Al6As5In4P5 (space group Cm, no. 8) | ML-DFT-r2SCAN | ε∞ 8.8
Zn2SnSiP4 (space group I-4) | ML-DFT-r2SCAN | r2SCAN electronic dielectric constant 10.0
MgGaAlGeO6 (space group P21) | ML-DFT-r2SCAN | r2SCAN electronic dielectric constant 3.52
MgSc2O4 (space group R3m) | ML-DFT-r2SCAN | r2SCAN electronic dielectric constant 3.76
GaInS2Se2Zn (space group P1, no. 1) | ML-DFT-HSE06 | ε∞ 5.83
Sr4InTaO8 (space group Cmmm) | ML-DFT-HSE06 | ε∞ 3.63
Li2O3Ti (space group P6, no. 168) | ML-DFT-r2SCAN | ε∞ 4.07
FO4PZn2 (space group C2/c, no. 15) | ML-DFT-HSE06 | ε∞ 2.84
B5CaLiO10Sn (space group Cm, no. 8) | ML-DFT-r2SCAN | ε∞ 3.08
ClF2Ga (space group P4/ncc, no. 130) | ML-r2SCAN+U and HSE06 | ε∞ 2.60
Cs3BiP6Se12 (space group P-3) | ML-DFT-r2SCAN | r2SCAN electronic dielectric constant 5.83
O5SbV (space group Cc, no. 9) | ML-DFT-r2SCAN | r2SCAN electronic dielectric constant 4.23
O8TiY4 (space group C2/m, no. 12) | ML-DFT-r2SCAN | r2SCAN electronic dielectric constant 4.11
Cr3S12Y2 (space group P-1, no. 2) | ML-DFT-HSE06 | ε∞ 8.1
AsBi3FeNi6O24Sb4 (space group P1, no. 1) | ML-DFT-HSE06 | ε∞ 5.03
NiO8Pd3Sr (space group R-3m, no. 166) | ML-DFT-HSE06 | ε∞ 5.15